Output of a DFT surrogate for materials that may not exist:

Dy2AlBiTeO9 (P-1) was studied in ML-r2SCAN shifted to the HSE06 gap, where its Abbe value equals 32.3.